Estimates for ideal, clean interfaces

ML-r²SCAN+rVV10 gives P63/mmc Tc(0001) on P42/mnm ZnSb2O6(100) (remark: this method failed a lab check: work of separation) an ideal work of separation of 3.11 J m-2.

ML-r²SCAN+rVV10 predicts that Pbam Ru5Si3(110) on Fm-3m PtSn2(110) has an ideal work of separation of 2.72 J m-2.

ML-r²SCAN+rVV10 predicts that a K(110)/Sc4C3(110) junction (remark: this method failed a lab check: work of separation) has an ideal work of separation of 0.75 J m-2.

ML-r²SCAN+rVV10 predicts that P63/mmc Co(0001) on I4/mmm VNi3(101) has an ideal work of separation of 5.05 J m-2.

ML-r²SCAN+rVV10 gives a Be(0001)/HfSi(001) junction an ideal work of separation of 2.8 J m-2.

ML-r²SCAN+rVV10 predicts that P-62m TaN(10-10) on Pca21 ZrO2(110) (remark: this method failed a lab check: work of separation) has an ideal work of separation of 3.49 J m-2.

ML-r²SCAN+rVV10 predicts that a Ta2B(001)/CdSnP2(100) junction (remark: this method failed a lab check: work of separation) has an ideal work of separation of 3.14 J m-2.

ML-r²SCAN+rVV10 gives P4/mbm Hf3Si2(110) on P42/mnm MoO2(101) an ideal work of separation of 3.95 J m-2.

ML-r²SCAN+rVV10 predicts that an YZn(100)/BaPd(010) junction has an ideal work of separation of 1.35 J m-2.

ML-r²SCAN+rVV10 predicts that an Ir(110)/hexagonal MoS2(0001) junction (remark: this method failed a lab check: work of separation) has an ideal work of separation of 2.04 J m-2.

ML-r²SCAN+rVV10 gives I41md TaP(103) on P63/mmc Ru(0001) an ideal work of separation of 4.04 J m-2.

ML-r²SCAN+rVV10 gives a Rh(110)/CaSe(100) junction (remark: this method failed a lab check: work of separation) an ideal work of separation of 1.49 J m-2.

ML-r²SCAN+rVV10 gives P-6m2 WN(10-12) on P63/mmc SrAgP(10-12) (remark: this method failed a lab check: work of separation) an ideal work of separation of 2.73 J m-2.

ML-r²SCAN+rVV10 predicts that a CaSe(100)/BaTe3(001) junction has an ideal work of separation of 0.27 J m-2.

ML-r²SCAN+rVV10 gives I4/mcm Ta2Ni(110) on Cmc21 Ge2ON2(110) (remark: this method failed a lab check: work of separation) an ideal work of separation of 3.78 J m-2.

ML-r²SCAN+rVV10 predicts that a TiAlN2(001) [rock salt (100)]/LuRh2(110) junction has an ideal work of separation of 3.14 J m-2.

ML-r²SCAN+rVV10 predicts that Fm-3m ZrC(100) on P63/mmc Mo2GaC(10-12) has an ideal work of separation of 2.02 J m-2.

ML-r²SCAN+rVV10 gives a MnSb(10-10)/ZnAl2O4(110) junction (remark: this method failed a lab check: work of separation) an ideal work of separation of 1.17 J m-2.

ML-r²SCAN+rVV10 gives an YB6(110)/KN3(112) junction (remark: this method failed a lab check: work of separation) an ideal work of separation of 1.06 J m-2.

ML-r²SCAN+rVV10 gives a SrPd2(111)/Ru(10-11) junction an ideal work of separation of 2.85 J m-2.

ML-r²SCAN+rVV10 predicts that CuAu(101) on KBr(110) (rock salt structure) (remark: this method failed a lab check: a work of adhesion's change between two substrates) has an ideal work of separation of 0.52 J m-2.

ML-r²SCAN+rVV10 gives Pnma SrRuO3(010) on Pnma CoB(210) an ideal work of separation of 2.54 J m-2.

ML-r²SCAN+rVV10 gives a SmSF(001)/MgS(100) junction an ideal work of separation of 0.34 J m-2.

ML-r²SCAN+rVV10 predicts that I4/mcm W5Si3(101) on Pm-3m Sr3BiN(110) (remark: this method failed a lab check: work of separation) has an ideal work of separation of 1.43 J m-2.

ML-r²SCAN+rVV10 predicts that Nb(110) on a Ta2O5(100) (B-type pentoxide structure) substrate (remark: this method failed a lab check: a work of adhesion's change between two substrates) has an ideal work of separation of 2.15 J m-2.

ML-r²SCAN+rVV10 predicts that a NdTe(100)/Pt(111) junction has an ideal work of separation of 2.81 J m-2.

ML-r²SCAN+rVV10 predicts that a MgCu2(100)/Sr4P2O(001) junction (remark: this method failed a lab check: work of separation) has an ideal work of separation of 2.02 J m-2.

ML-r²SCAN+rVV10 predicts that an Al(111)/PaN(100) junction has an ideal work of separation of 1.97 J m-2.

ML-r²SCAN+rVV10 gives a BeTe(110)/SrGd2O4(001) junction an ideal work of separation of 0.79 J m-2.

ML-r²SCAN+rVV10 gives P4/mmm PdHg(101) on Imm2 SrSi6N8(100) (remark: this method failed a lab check: work of separation) an ideal work of separation of 1.47 J m-2.

ML-r²SCAN+rVV10 predicts that Cu3Au(111) on a ThO2(110) (fluorite structure) substrate (remark: this method failed a lab check: a work of adhesion's change between two substrates) has an ideal work of separation of 1.03 J m-2.

ML-r²SCAN+rVV10 predicts that a bcc W(100)/Te2SO7(010) junction (remark: this method failed a lab check: work of separation) has an ideal work of separation of 1.11 J m-2.